Predictions of a model fitted to DFT for materials that may not exist (not simulated directly)

Q: What does ML-r2SCAN+rVV10 give for a Be(0001)/PdCu3(111) stack, lattice match 2 (remark: this method failed a lab check)?
A: The work of separation W_sep is 3.6 J/m2.

Q: What does ML-DFT-r2SCAN give for N5NbSr2W in Cmc2_1?
A: The Tr(κ_L)/3 of the isotopically pure material at 300 K (BTE, r2SCAN functional) is 4 W/(m·K).

Task: estimate the ML-DFT-r2SCAN result for Ce2MgO6Zr in P-1.
Answer: enthalpy of formation -3.6 eV atom⁻¹

Q: What does ML-DFT-r2SCAN give for amorphous Si51Mo31As18 oxide (remark: a learned potential made the glass)?
A: The static relative permittivity is 6.2.

Task: estimate the ML-DFT-HSE06 result for the (110) face of Na4Ca2SnSi6O18·2H2O in C2/c (from the bulk band edges).
Answer: IP 7.9 eV

Q: What does ML-r2SCAN+rVV10 with HSE06 band edges give for Te_Sb in PS4Sb in P-1 (remark: further charges may be stable)?
A: The (0/-) level relative to the valence band maximum is 1.3 eV.

Task: estimate the ML-DFT-r2SCAN result for Sr2AuGa in Pmmn.
Answer: plasma frequency ω_p 2.9 eV

Task: estimate the ML-r2SCAN+rVV10 with HSE06 band edges result for a film of GaSb(110) on RbLuS2(10-14).
Answer: valence band lineup (GaSb measured from RbLuS2) 1.7 eV